Machine-learning estimates, not calculations

[estimated r2SCAN+rVV10] Hf2S(0001) [P6_3/mmc]/Ag2SeO4(011) [Fddd] (remark: this method failed a lab check: work of separation): work of separation (WoS) = 5.78 J/m2
[estimated r2SCAN+rVV10] Immm V3B4(001) on P42/mnm RuO2(100): work of separation (WoS) = 5.09 J/m2
[estimated r2SCAN+rVV10] TiW(111) [Fd-3m] [bcc (111)]/TiTc(111) [Pm-3m]: work of separation (WoS) = 7.94 J/m2
[estimated r2SCAN+rVV10] Ni3Ge(100) [Pm-3m]/LuPd(110) [Pm-3m]: work of separation (WoS) = 4.17 J/m2